| crystal | symmetry | functional | threshold energy for direct absorption of 1 per micrometer [eV] |
|---|---|---|---|
| C7Zn6CoN4 | C2/c, monoclinic | ML-r2SCAN+rVV10 shifted to the HSE06 gap | 2.33 |
| K2MgBi2Te5 | P-4, tetragonal | ML-r2SCAN+rVV10 shifted to the HSE06 gap | 1.74 |
| SrVF4 | Cmcm | ML-r2SCAN+U shifted to the HSE06 gap | 4.76 |
| BaSrIn2O5 | P4_2/m, tetragonal | ML-r2SCAN shifted to the HSE06 gap | 3.40 |
| Sr2Cd2YCu3O8 | P222_1, orthorhombic | ML-r2SCAN shifted to the HSE06 gap | 2.54 |
| BaCaZnF6 | P-31c, trigonal | ML-r2SCAN+U shifted to the HSE06 gap | 8.63 |
| Cd2ScAmO6 | Fm-3m, cubic | ML-r2SCAN+U shifted to the HSE06 gap | 2.76 |
| Na3Y2USe6 | C2/m, monoclinic | ML-r2SCAN+rVV10 shifted to the HSE06 gap | 1.29 |